# ML estimates for known or invented materials (not simulated directly)

formula & symmetry & functional & interband ε_2 at 1.25 eV \\
\hline
CaThSn2 & P4/mmm, no. 123 & ML-r2SCAN & 21.0 \\
Y3Fe3Si6Ir8Pt2Rh3 & I-4m2 & ML-r2SCAN & 27.6 \\
HfCu2Si4Ir & Pm, no. 6 & ML-r2SCAN & 24.1 \\
Be14Ni2PdS7 & R-3m, no. 166 & ML-r2SCAN & 9.6 \\
Mn29In7Sn22Pt6 & C2/m, no. 12 & ML-r2SCAN & 32.6 \\
La6ZnCo2Cu2Ag & Pmn21 & ML-r2SCAN & 34.7 \\
Zn4Sn2AsSb & I4/mmm & ML-r2SCAN & 31.0 \\
Sr2La12Zr2Ge3Sb11 & P2/m, no. 10 & ML-r²SCAN+rVV10 & 11.4 \\
Ni3PtIr2 & C2/m & ML-r2SCAN & 54.9 \\
BaAgZn2 & Pnma, no. 62 & ML-r2SCAN & 28.9 \\
La4AgPt3 & Pm, no. 6 & ML-r2SCAN & 23.1 \\
Co2AuSn4 & R-3m & ML-r2SCAN & 22.2 \\